# Learned estimates of DFT results (not simulated directly)

Crystal	Symmetry	Case	Functional	Remark	Result
BeSnP2	I-42d	-	ML-r²SCAN	without LO-TO splitting	highest-frequency Γ mode without LO–TO splitting 575 1/cm
Ga2ScSb3	I-4m2	(112) surface, from the bulk band edges	ML-r2SCAN+rVV10	-	ionization potential 4.68 eV
Ta2Co/cadmium sulfide (0001) metal-semiconductor junction	-	-	ML-r²SCAN	-	interface energy E_int 0.17 J/m^2
Zr3ReN(0 1 0)	No. 63	-	ML-r²SCAN	-	E_vac − EF 3.47 eV
molybdenum(110) bonded to C49-type titanium disilicide (111)	-	-	ML-r2SCAN+rVV10	this method failed a lab check	work of separation (WoS) 4.20 J/m^2
KOsOBr4	No. 12	C dopant on an O site	ML-r2SCAN with HSE06 band edges	further charges may be stable	(0/-1) thermodynamic transition level above the valence band edge 0.79 eV
Zn2SiTe3O9	No. 12	for T = 300 K	ML-r2SCAN+rVV10	-	isotope-pure lattice thermal conductivity (LTC) 1.63 W m-1 K-1
CeNiSb2	No. 129	-	ML-r²SCAN	-	enthalpy of formation -0.78 eV/atom
amorphous As33Sb23P14In30	-	-	ML-r2SCAN+rVV10	a learned potential made the glass	formation energy -0.12 eV/atom
HfCuSi	No. 129	-	ML-r²SCAN	-	bulk resistivity at room temperature 14.3 μΩ-cm
chalcopyrite magnesium germanium diarsenide	-	Bi dopant on a Ge site	an ML model of the study of a defect (r2SCAN, against HSE06's band edges)	further charges may be stable	E_f(defect) at EF = (EV + EC)/2 for the most favorable chemical potentials 1.44 eV
Al2InGa3Te9Au4	No. 6	-	ML-r²SCAN	-	estimated Eg 0.68 eV